beta-Bi2O3, O-site Cu, in the growth regime where the defect forms most readily; ML-r2SCAN with HSE06 band edges (remark: further charges may be stable); defect formation energy at the valence band maximum (q = -1) 3.73 eV
tetragonal Mg2Au (I-42m, No. 121); ML-r2SCAN; hydrostatic bulk modulus 66 GPa
BaS(100) on a SnO(001) substrate; ML-r2SCAN+rVV10 with HSE06 band edges; Ec(BaS) - Ec(SnO) 1.88 eV
tetragonal ZrMnRhAl5 (I4mm, No. 107); ML-r2SCAN; Curie-Weiss temperature θCW 523 K